Estimates, from a fitted model

# ML-estimated static dielectric constant ε(0); ML-estimated fusion temperature [K]; ML-estimated fundamental band gap [eV]
LiBrO3 = 6.6, 567, 5.66
Sm2MgGeO6 = 17.3, 2004, 5.35
magnesium iron oxide Mg0.07Fe0.93O = 19.5, 1641, 1.62
potassium sodium iron oxide K4Na2Fe2O5 = 10.2, 1091, 2.15
chromium platinum sulfide Cr2PtS4 = 16.7, 1470, 0.86
BiMgO(PO4) = 15.2, 1346, 4.03
In4CO4 = 10.1, 1434, 2.18
C2WO3 = 7.5, 1009, 2.45
calcium tantalum niobium oxide CaTa2Nb2O11 (P6322) = 40.6, 1887, 3.87
Ca4NdB3S10 = 11.2, 1323, 3.13
strontium calcium zirconium oxide Sr0.73Ca0.27ZrO3 = 36.8, 2584, 5.43
holmium calcium nitride HoCaN3 = 18.7, 1599, 1.44
Sm7Mg3Sc6FeO24 = 21.5, 2126, 3.12
CoBO3 = 8.4, 1563, 2.34
gadolinium chromium sulfide GdCrS3 = 20.9, 1741, 1.08
RbNa7Ni2Nb2O11 = 10.8, 1363, 2.73